Provenance: each value below was estimated by a machine-learned model emulating the named method, and none was calculated or measured. Some random noise has been added.

Estimated bulk-to-interface segregation energy for an extra Li atom between lattice sites at an interface site in the Co (hcp)/Si(001) stack (remark: an idealized interface) (ML-predicted r2SCAN): -0.7 eV.
For substitutional Ga at the interface of SiGe(001) with an overlayer of Y2In (remark: an idealized interface), the segregation energy (energy change on moving the dopant from inside the semiconductor to its most stable interface site) expected from ML-predicted r2SCAN is -0.8 eV.
Result for the F_i defect at the Pb (fcc)/Si(001) interface (remark: an idealized interface), ML-predicted r2SCAN level, solute segregation energy (energy with the dopant at its preferred interface site less that with it in the semiconductor): -2.2 eV.
Note on the Mn_i defect at the junction of Ir2Si (Co2Si type) and Si(110) (remark: an idealized interface): bulk-to-interface segregation energy with ML-predicted r2SCAN is -2.4 eV.
ML-predicted r2SCAN puts the segregation energy per dopant atom for an interstitial Cr atom at the interface of Ge(001) with an overlayer of amorphous TiZrO4 (remark: an idealized interface; a learned potential made the glass) at about -2.1 eV.
Note on AuCu3 on Si(001) with B on a host lattice site at the interface (remark: an idealized interface): interfacial dopant segregation energy with ML-predicted r2SCAN is -0.4 eV.
Evaluating the interfacial segregation energy for an interstitial Cl atom at the ScGe/Si(110) interface (remark: an idealized interface) with ML-predicted r2SCAN gives -3.5 eV.
For one Co atom in an interstitial position in the interfacial region of PtIn2 (relaxed from COD 9009697)/Ge(001) (remark: an idealized interface), ML-predicted r2SCAN gives the bulk-to-interface transfer energy (dopant energy at the best interface site minus that in the semiconductor) as -1.2 eV.
Evaluating the segregation energy (best interface site versus semiconductor bulk, negative values favour pile-up) for Sn on the Si sublattice at the interface that Si(001) forms with amorphous Lu0.8Ti0.2O1.6 (remark: an idealized interface; a learned potential made the glass) with ML-predicted r2SCAN gives 0.06 eV.
As for one Ru atom in an interstitial position at the interface of Cd on Ge(001) (remark: an idealized interface), the bulk-to-interface segregation energy with ML-predicted r2SCAN comes out at -2.09 eV.
With the ML-predicted r2SCAN functional, the dopant segregation energy (positive if the dopant prefers the semiconductor interior to every interface site) for a single Te atom replacing Si at the junction of Ta2AlC (MAX phase) and Si(001) (remark: an idealized interface) works out to about -1.6 eV.
The short answer is that the ML-predicted r2SCAN segregation energy (minimum dopant energy over interface sites minus its energy within the semiconductor) for Mg substituting for Si in the interfacial region of K/SiGe(110) (remark: an idealized interface) is about -1.8 eV.
Based on ML-predicted r2SCAN, the best-site segregation energy for an interface between Au and SiGe(001) containing In on a host lattice site (remark: an idealized interface) is estimated at about -0.8 eV.
The segregation energy per dopant atom for the Ga_Ge substitutional defect where TaPd3 meets Ge(001) (remark: an idealized interface), according to ML-predicted r2SCAN, is -0.9 eV.
Result for the Pt interstitial at the interface that Si(111) forms with Pd2Ge (remark: an idealized interface), ML-predicted r2SCAN level, interface segregation energy (lowest-energy interface site minus semiconductor bulk site): -1.99 eV.
